Estimated by a model fitted to DFT

rhombohedral HgIn(112̄0) grown on tetragonal niobium phosphide (001) by ML-estimated r2SCAN+rVV10 → work of separation 2.7 J/m²
Td-WTe₂(001) grown on indium monoselenide (0001) (P6₃/mmc) by ML-estimated r2SCAN+rVV10 (remark: this method failed a lab check: work of separation) → work of separation 0.26 J/m²
tetragonal strontium orthotitanate (001) grown on orthorhombic arsenic pentoxide (100) by ML-estimated r2SCAN+rVV10 → work of separation 1.52 J/m²
hcp thallium(0001) grown on rhombohedral NaHoS₂(0001) by ML-estimated r2SCAN+rVV10 (remark: this method failed a lab check: work of separation) → work of separation 0.48 J/m²